Surrogate-model predictions

Ta2O5(100)/CaCd2Sb2(0001) junction; ML-estimated r2SCAN+rVV10; work of separation: 0.5 J/m^2
TaS3(10-1)/Nb2O5(111) junction; ML-estimated r2SCAN+rVV10 (remark: this method failed a lab check: work of separation); work of separation: 0.3 J/m^2
TaN-terminated tungsten carbide-type TaN(10−11)–Al3Sc(111) interface; ML-estimated r2SCAN+rVV10 (remark: this method has passed no lab check, and failed one on pairs that react); work of separation: 3 J/m^2
LaSn3(100)/TaMoN(001) junction; ML-estimated r2SCAN+rVV10; work of separation: 1.4 J/m^2
BaCu4S3(010)/Cu2HgGeS4(110) junction; ML-estimated r2SCAN+rVV10; work of separation: 0.7 J/m^2
Pd3Sn(110)/Rh(111) junction; ML-estimated r2SCAN+rVV10; work of separation: 3.4 J/m^2
ScPO4(100)–Re(0001) interface; ML-estimated r2SCAN+rVV10 (remark: this method failed a lab check: a work of adhesion's change between two substrates); work of separation: 0.8 J/m^2
Zr2Ni(110)/4H SiC(10-10) junction; ML-estimated r2SCAN+rVV10 (remark: this method failed a lab check: work of separation); work of separation: 4.1 J/m^2
Nb2GaC(0001)/Ni2B(110) junction; ML-estimated r2SCAN+rVV10; work of separation: 5 J/m^2
Fm-3m Ar(100) on I-42d CuInSe2(103); ML-estimated r2SCAN+rVV10; work of separation: 0.1 J/m^2
TmAu(110)/YN(100) junction; ML-estimated r2SCAN+rVV10 (remark: this method failed a lab check: work of separation); work of separation: 1.6 J/m^2
Cu2GeTe3(010)/BaNbO3(100) junction; ML-estimated r2SCAN+rVV10; work of separation: 1 J/m^2
LaB6(111)/WN(10-12) junction; ML-estimated r2SCAN+rVV10; work of separation: 2.9 J/m^2
bcc W(110)/BiF3(101) junction; ML-estimated r2SCAN+rVV10 (remark: this method failed a lab check: work of separation); work of separation: 1.4 J/m^2
fcc Co(110)/CuAlSe2(101) junction; ML-estimated r2SCAN+rVV10 (remark: this method failed a lab check: work of separation); work of separation: 1.7 J/m^2
Im-3m W(100) on C2/m Al2O3(100); ML-estimated r2SCAN+rVV10 (remark: this method failed a lab check: work of separation); work of separation: 1.3 J/m^2